{"formula": "monolayer Sb2Te3 on IrTe2", "xc": "ML-r²SCAN+rVV10 with HSE06 band edges", "remark": "this method failed a lab check", "electron injection barrier [eV]": 0.2}
{"formula": "a-HfO2–HfAg interface", "xc": "ML-DFT (r2SCAN)", "remark": "a learned potential made the glass", "unrelaxed interfacial separation energy per unit area [J/m2]": 2.3}
{"formula": "KIn2AsSe2", "sg": "R3m", "xc": "ML-r²SCAN+rVV10", "K_0 [GPa]": 37}
{"formula": "crystalline WZrC2 on amorphous HfSiO4 with 7 O/nm² between them", "xc": "ML-DFT (r2SCAN)", "remark": "a learned potential made the glass; this method failed a lab check", "metal gate effective work function [eV]": 4.3}
{"formula": "Sc2NiIn2", "sg": "Immm", "xc": "ML-DFT (r2SCAN)", "shear modulus of elasticity [GPa]": 34}
{"formula": "amorphous Te0.94As0.06", "xc": "ML-DFT (r2SCAN)", "remark": "a learned potential made the glass", "static dielectric constant": 38}
{"formula": "TaPd3", "sg": "Pm-3m", "xc": "ML-DFT (r2SCAN)", "K_0 [GPa]": 224}
{"formula": "amorphous Si0.66Ti0.34O2", "xc": "ML-DFT (r2SCAN)", "remark": "a learned potential made the glass", "estimated bandgap energy with band tails included [eV]": 3.4}